{"formula": "K2Y2HfSe6", "sg": "C2/m", "case": "Hf and Y on each other's sites, charge: 0", "xc": "ML-r2SCAN+rVV10", "energy to exchange two nearby atoms [eV]": 0.4}
{"formula": "zincblende InN", "case": "Sn-for-In substitution", "xc": "ML-HSE06", "remark": "further charges may be stable", "transition level above valence band (+1/0) [eV]": 0.5}
{"formula": "tetragonal cadmium indium telluride CdIn2Te4", "sg": "I-4, #82", "xc": "ML-r2SCAN", "electronic permittivity by r2SCAN": 8}
{"formula": "monoclinic intermetallic V3Mo8", "sg": "C2/m, #12", "case": "neutral Mo-site vacancy, in the molybdenum-rich limit", "xc": "ML-r2SCAN", "formation energy [eV]": 3.4}
{"formula": "(221)-oriented cubic intermetallic FeNi3 surface", "sg": "Pm-3m, #221", "xc": "ML-r2SCAN", "work function [eV]": 4.6}
{"formula": "Ca2Ta2O7(110) (Fd-3m)/LaAlO3(110) (Pm-3m) interface", "xc": "ML-r2SCAN+rVV10 with HSE06 band edges", "valence offset (film less substrate) [eV]": 1.2}
{"formula": "tetragonal InAsSe", "sg": "I4/mmm, #139", "xc": "ML-HSE06", "estimated band gap [eV]": 0.0}
{"formula": "SiSn (Sn content 9.375%)–SiGe (Ge content 75%) heterointerface on a (001) Si0.3125Ge0.6875 substrate", "xc": "ML-HSE06 with spin–orbit coupling", "remark": "this method failed a lab check", "electron barrier from the first layer into the second [eV]": 0.5}